Learned estimates of DFT results for real and hypothetical materials (not simulated directly)

Task: estimate the ML-r²SCAN+rVV10 result for amorphous Ge4Te93Se3 (remark: a learned potential made the glass).
Answer: density ρ 5.7 g/cc

Q: What does ML-r²SCAN+rVV10 give for amorphous As9Se44Te47 (remark: a learned potential made the glass)?
A: The density ρ is 5.1 g/cc.

Q: What does ML-r²SCAN+rVV10 give for a-Si<sub>0.66</sub>Zr<sub>0.19</sub>Ga<sub>0.15</sub>O<sub>x</sub> (remark: a learned potential made the glass)?
A: The density ρ is 3.0 g/cc.

Q: What does ML-r²SCAN+rVV10 give for amorphous zirconium boron bismuth oxynitride (Zr<sub>0.4</sub>B<sub>0.32</sub>Bi<sub>0.28</sub>O<sub>1.236</sub>N<sub>0.309</sub>) (remark: a learned potential made the glass)?
A: The density ρ is 5.8 g/cc.

Task: estimate the ML-r²SCAN+rVV10 result for a-Te<sub>0.68</sub>B<sub>0.17</sub>Ti<sub>0.15</sub>O<sub>x</sub> (remark: a learned potential made the glass).
Answer: density ρ 5.0 g/cc

Task: estimate the ML-r²SCAN+rVV10 result for a-Si<sub>0.68</sub>Al<sub>0.17</sub>Zr<sub>0.1</sub>Ba<sub>0.05</sub>O<sub>x</sub> (remark: a learned potential made the glass).
Answer: density ρ 2.8 g/cc

Task: estimate the ML-r²SCAN+rVV10 result for a-Si<sub>0.97</sub>Ca<sub>0.03</sub>O<sub>x</sub> (remark: a learned potential made the glass).
Answer: density ρ 2.2 g/cc

Task: estimate the ML-r²SCAN+rVV10 result for a-Hf<sub>0.82</sub>Pb<sub>0.15</sub>Ti<sub>0.03</sub>O<sub>x</sub> (remark: a learned potential made the glass).
Answer: density ρ 9.1 g/cc

Q: What does ML-r²SCAN+rVV10 give for a-Si<sub>0.46</sub>Zr<sub>0.37</sub>Pb<sub>0.17</sub>O<sub>x</sub> (remark: a learned potential made the glass)?
A: The density ρ is 4.5 g/cc.

Q: What does ML-r²SCAN+rVV10 give for a-Hf<sub>0.6</sub>Si<sub>0.27</sub>B<sub>0.13</sub>O<sub>x</sub> (remark: a learned potential made the glass)?
A: The density ρ is 6.6 g/cc.

Task: estimate the ML-r²SCAN+rVV10 result for a-Se<sub>0.58</sub>Nb<sub>0.26</sub>Ge<sub>0.16</sub> (remark: a learned potential made the glass).
Answer: density ρ 4.9 g/cc

Task: estimate the ML-r²SCAN+rVV10 result for a-In<sub>0.71</sub>Sn<sub>0.12</sub>Ga<sub>0.12</sub>Hf<sub>0.05</sub>O<sub>x</sub> (remark: a learned potential made the glass).
Answer: density ρ 6.8 g/cc